Estimated by a model fitted to DFT

Q: What does surrogate HSE06 hybrid DFT give for a Hf_Ga-Zn_Ga pair in wurtzite gallium mononitride?
A: The binding energy E_b for neutral pair from neutral constituents (positive = bound) is 3.43 eV.

Q: What does ML-HSE06 hybrid DFT give for a Cl_O-Liᵢ pair in beta-gallium sesquioxide?
A: The binding energy E_b for Fermi energy at mid-gap (positive = bound) is -0.35 eV.

Task: estimate the ML-estimated HSE06 hybrid DFT result for a Te_O-Hᵢ pair in o-hafnium(IV) oxide (Pca2₁, No. 29).
Answer: binding energy E_b for (Te_O–Hᵢ)⁷⁺ formed from Te_O⁶⁺ + Hᵢ⁺ (positive = bound) -0.66 eV

Task: estimate the surrogate HSE06 hybrid DFT result for a Te_O-Vac_O pair in theta-aluminum(III) oxide.
Answer: binding energy E_b for (Te_O–Vac_O)⁻ formed from Te_O⁰ + Vac_O⁻ (positive = bound) 1.04 eV